Estimated by a model fitted to DFT

formula & method & remark & W_sep [J/m2] \\
\hline
Pm3̄m SmRh (110) grown on I4/mmm NbGa₃ (101) & ML-r2SCAN+rVV10 & - & 2.94 \\
I4₁/a ZrGeO₄ (001) grown on Cmc2₁ K₂S₃ (100) & ML-r2SCAN+rVV10 & - & 0.61 \\
Im3̄m W (111) grown on P3̄m1 Ta₂C (0001) & ML-r2SCAN+rVV10 & - & 5.05 \\
Cmcm ScGe (001) grown on Cmcm La₃TaO₇ (110) & ML-r2SCAN+rVV10 & this method failed a lab check: work of separation & 1.47 \\
Fm-3m Au(110) on Fm-3m CeO2(110) & ML-r2SCAN+rVV10 & this method failed a lab check: work of separation & 0.95 \\
Pnma Bi₂S₃ (100) grown on F4̄3m GaP (110) & ML-r2SCAN+rVV10 & - & 0.49 \\
P6₃/mmc Ta₄AlC₃ (0001) grown on Fm3̄m ThO₂ (111) & ML-r2SCAN+rVV10 & this method failed a lab check: work of separation & 1.61 \\
I4/mmm TiGa₃ (001) grown on I4₁/amd YSi₂ (101) & ML-r2SCAN+rVV10 & - & 2.28 \\
R-3m AgScO2(01-12) on P42/mnm NiF2(110) & ML-r2SCAN+rVV10 & - & 1.45 \\
CoAl (110)/YOF (0001) (rhombohedral oxyfluoride structure) & ML-r2SCAN+rVV10 & this method failed a lab check: a work of adhesion's change between two substrates & 0.38 \\
Fm3̄m Ni (111) grown on P3̄m1 Ta₂C (011̄1) & ML-r2SCAN+rVV10 & - & 4.23 \\
Fm3̄m TbTe (100) grown on P2₁3 FeSi (100) & ML-r2SCAN+rVV10 & this method failed a lab check: work of separation & 2.32 \\